Compound, Theory, Interface energy E_int [J/m2]
TiSe on diamond(111), ML-r²SCAN, 3.21
Hf5Ge3 on Ge(111), ML-r²SCAN, 0.84
NbSn₂–β-Ga₂O₃(-201) interface, ML-r²SCAN, 0.32
Ni₃Si–diamond(001) interface, ML-r²SCAN, 3.82